Approximate values from a learned model

| compound | space group | case | functional | remark | result |
|---|---|---|---|---|---|
| Sr₃(AsO₄)₂ (strontium arsenate) | P2₁/c, monoclinic | lanthanum on the strontium site (La_Sr) | ML-HSE06 | further charges may be stable | transition level above valence band (+1/0) 4.95 eV |
| amorphous Y₃₇.₉Hf₅.₇O₃₂.₇N₂₃.₇ | - | - | ML-r2SCAN | a learned potential made the glass | static dielectric constant 21.0 |
| amorphous Si₂₆.₁Sr₅.₄Ta₄.₃O₅₆.₆N₇.₇ | - | - | ML-r2SCAN | a learned potential made the glass | formation energy -2.73 eV/atom |
| As1 Sb1 Te3 | R3m, rhombohedral | - | ML-r2SCAN+D4 | - | formation energy -0.04 eV per atom |
| NbBa₄N₄ (niobium barium nitride) | C2/m, monoclinic | (201)-oriented surface | ML-r2SCAN | - | surface energy 0.39 J/m² |
| fluorite-type NiSi₂(110) on tetragonal CuAl₂(110) | - | - | ML-r2SCAN+rVV10 | this method failed a lab check | work of separation 2.24 J/m² |
| InCoF₆ (indium cobalt fluoride) | P3̄1c, trigonal | - | ML-r2SCAN+U | - | shear modulus 34.9 GPa |
| B6 Bi2 Ga2 O15 | Cm, monoclinic | - | ML-r2SCAN | - | mean linear thermal expansion at 300 K 4.9 ppm/K |
| C1 O1 S2 Sn2 | Pccn, orthorhombic | oxygen vacancy (V_O) | ML-HSE06 | further charges may be stable | transition level above valence band (+1/0) 0.48 eV |
| Pt(110)/ML PbI₂ | - | - | ML-r2SCAN+rVV10 | - | unrelaxed work of separation 1.36 J/m² |
| LiTiO₃ (lithium titanium oxide) | R3c, rhombohedral | - | ML-r2SCAN | - | electronic permittivity by r2SCAN 5.62 |
| Sn₃Ge (tin germanide) | P4̄m2, tetragonal | interchange of one Ge atom and one Sn atom, charge: 0 | ML-r2SCAN | - | energy to exchange two nearby atoms -0.18 eV |
| RbH5As2O8 | C2/c | - | ML-HSE06 | - | electronic permittivity 2.33 |
| Re2P on AlN(000-1) | - | - | ML-r2SCAN with HSE06 band edges | this method failed a lab check | electron barrier 2.32 eV |
| InAl₂N₃ (indium aluminum nitride) | Cmc2₁, orthorhombic | (100)-oriented surface, from the bulk band edges | ML-HSE06 | - | ionization potential 6.38 eV |
| Pm-3n V3Sb(100) on Pnma Sb2S3(100) | - | - | ML-r2SCAN+rVV10 with HSE06 band edges | this method failed a lab check | electron barrier 0.79 eV |
| B3 F3 H3 N3 | R3̄c, rhombohedral | - | ML-r2SCAN and r2SCAN+rVV10 | - | electronic permittivity 2.34 |
| Sr2N2Se | I41/amd | - | ML-HSE06 | - | electronic permittivity 5.02 |
| PdCu₂Zn₃ intermetallic | P3̄m1, trigonal | neutral copper vacancy (V_Cu), μ_Cu at the Cu-rich limit | ML-r2SCAN | - | formation energy 0.49 eV |
| CsBi2F7 | C2/c | - | ML-r2SCAN | - | static dielectric constant 18.3 |
| ScMg₄Mn intermetallic | Cmmm, orthorhombic | (230)-oriented surface | ML-r2SCAN | - | surface energy 0.93 J/m² |
| orthorhombic IrSi(011) contact on cubic BP(110) | - | - | ML-r2SCAN+rVV10 with HSE06 band edges | this method failed a lab check | electron barrier 1.44 eV |
| Co₈Pt intermetallic | Cmcm, orthorhombic | (112)-oriented surface | ML-r2SCAN+rVV10 | - | work function 4.86 eV |
| HgCdS (Hg fraction 0.5)/CdMgS (Cd fraction 0.5) heterojunction (substrate: GaAs(001)) | - | - | ML-HSE06+SOC | this method failed a lab check | electron barrier from the first layer into the second 1.23 eV |